Estimates, from a fitted model

Each compound, then its ML-estimated highest zone-centre phonon frequency [wavenumbers]
K2SrMo2O8 (P-1) | 915
tetragonal LiLa(MoO₄)₂ (I4₁/a) | 911
Fe₄As₁₀CaO₂₂ | 845
AgCoCr₄Te₈ | 248
cesium arsenic bromide | 236
SrYBiO₄ | 623
HfS0.89Se1.11 (P63/mmc) | 308
rubidium tetrachloropalladate | 328
YSbO4 | 762
Ce2GeNi2 | 220
Cd₀.₅Hg₀.₅Te | 151
hexagonal EuSr₂P₂ (P6₃/mmc) | 222
Ba₂NiSeO₆ | 787
CeYbAgCO₄ | 1081
Na₂PtSe₂ | 223
KO₁.₉₂N₀.₀₈ | 1239
Nb₀.₇Ta₀.₃IrTe₄ | 247
Mg₂RuGa₆ | 287
Se₀.₈₅S₀.₁₅ | 357
Li₀.₁₁H₀.₁₅Mn₀.₄Cu₀.₆O₂.₀₅ | 1363
LaH₀.₉₂Ti₀.₂₅I₁.₇₅ | 851
Si9Ru2Br6O8 | 1062
GaAs₀.₈₉P₀.₁₁ | 342
KFeC2 | 1544